Ba2ErMoO6 in P21/c; ML-r²SCAN+U; F_vib(50 K) 51.1 meV per atom